Estimates, from a fitted model

Each compound, then its ML-estimated ionization energy [eV]
TlAsS$_{4}$: 6.19
RbPdBr$_{3}$: 6.35
AgAs$_{0.81}$In$_{0.19}$S$_{2}$ (Fm-3m, no. 225): 5.77
CaCuOF: 4.89
Tl$_{3}$Sb$_{2}$Cl$_{9}$: 6.66
Se0.8O0.2: 6.18
BaNiSeF: 4.20
CaBe2As1.8Ge0.2: 4.02
ZrS$_{0.9}$Se$_{1.1}$: 6.48
Si$_{3}$Sb$_{4}$: 4.95
Ge$_{0.194}$Si$_{0.776}$Se$_{2}$: 6.31
Cs$_{2}$Eu$_{2}$TeBr$_{8}$: 5.55
In$_{3}$Re$_{6}$As$_{17}$: 5.09
RbCdC$_{3}$N$_{3}$O$_{3}$: 7.22
Rb$_{3}$BiS$_{3}$: 4.50
SrSn$_{7}$As$_{10}$: 4.82